Please note that all values here are machine-learned estimates of the indicated method's results, not actual calculations or measurements. Some random noise has been added.

Turning to the Pd/Si(110) interface with the As_Si substitutional defect (remark: an idealized interface), the ML-estimated r2SCAN meta-GGA interfacial segregation energy amounts to about -1.1 eV.
ML-estimated r2SCAN meta-GGA puts the segregation energy (final minus initial energy as the dopant leaves the semiconductor interior for the best interface site) for interstitial O at the interface of IrSn on Si(100) (remark: an idealized interface) at -0.79 eV.
ML-estimated r2SCAN meta-GGA | the H interstitial at an interface site in the Pd5In3/Si(111) stack (remark: an idealized interface) | segregation energy (minimum dopant energy over interface sites minus its energy within the semiconductor) | -0.95 eV
Here the interfacial segregation energy for an interstitial Co atom placed at the Be (hcp)-on-Ge(110) interface (remark: an idealized interface) is given by ML-estimated r2SCAN meta-GGA as about -2.98 eV.
For the Ru/Ge(111) heterointerface hosting N on the Ge sublattice (remark: an idealized interface), the minimum segregation energy (interface minus semiconductor interior, at the most favourable site) at the ML-estimated r2SCAN meta-GGA level of theory is -1.96 eV.
Q: What is the ML-estimated r2SCAN meta-GGA segregation energy (negative when the best interface site is more stable than a site inside the semiconductor) for an interstitial Cr atom at the interface between a-La0.6Sc0.4O1.5 and SiGe(100) (remark: an idealized interface; a learned potential made the glass)? A: -0.4 eV.
Estimated segregation energy (negative when the best interface site is more stable than a site inside the semiconductor) for one C atom in place of a host Si atom sitting between the TiNi3 (relaxed from COD 1010452) film and the Si(111) surface (remark: an idealized interface) (ML-estimated r2SCAN meta-GGA): about -0.81 eV.
Method: ML-estimated r2SCAN meta-GGA; property: segregation energy (final minus initial energy as the dopant leaves the semiconductor interior for the best interface site); structure: the Na_i defect where Ti2Pd3 meets SiGe(100) (remark: an idealized interface); value: -0.99 eV.
For the interfacial segregation energy (energy at the preferred interface site, taking the semiconductor interior as zero) for a-HfSiO4 on Si(100) with one S atom in an interstitial position at the interface (remark: an idealized interface; a learned potential made the glass), the ML-estimated r2SCAN meta-GGA value is -2.7 eV.
This section concerns substitutional Be on the Ge site located at the Ge(100)/a-Lu0.8Nb0.2O1.7 boundary (remark: an idealized interface; a learned potential made the glass), whose dopant segregation energy in ML-estimated r2SCAN meta-GGA is about -1.89 eV.
Estimated dopant segregation energy (best interface site relative to the semiconductor interior, negative if the interface is preferred) for an interstitial O atom at the interface between Pb and Si(100) (remark: an idealized interface) (ML-estimated r2SCAN meta-GGA): about -1.1 eV.
For the segregation energy (energy change on moving the dopant from inside the semiconductor to its most stable interface site) for a single N interstitial at the MgIn/Si(100) interface (remark: an idealized interface), the ML-estimated r2SCAN meta-GGA value is -2.94 eV.
For the solute segregation energy (energy with the dopant at its preferred interface site less that with it in the semiconductor) of the PtSi/Ge(111) heterointerface hosting a single vanadium interstitial (remark: an idealized interface), ML-estimated r2SCAN meta-GGA yields -1.7 eV.
Within the ML-estimated r2SCAN meta-GGA approximation, the best-site segregation energy for La (fcc) on Si(100) with interstitial Au at the interface (remark: an idealized interface) takes the value -3.5 eV.
Next is a-Ta0.8Zr0.2O2.4 on SiGe3(001) with an interstitial Zn atom at the interface (remark: an idealized interface; a learned potential made the glass), where ML-estimated r2SCAN meta-GGA puts the interface segregation energy at -2.4 eV.
